Machine-learning estimates, not calculations

rutile RuO2(100) on a hexagonal LiPd(10-10) substrate; estimated r2SCAN+rVV10; work of separation 2.7 J/m²
orthorhombic ZrSi(010) on a cubic CsBr(110) substrate; estimated r2SCAN+rVV10 (remark: this method failed a lab check: work of separation); work of separation 0.35 J/m²
tetragonal BaTiO3(110) on a tetragonal Ga2AsP(112) [zincblende (110)] substrate; estimated r2SCAN+rVV10; work of separation 1.27 J/m²
fcc Au(111) on a hexagonal MnAs(10-10) substrate; estimated r2SCAN+rVV10; work of separation 1.49 J/m²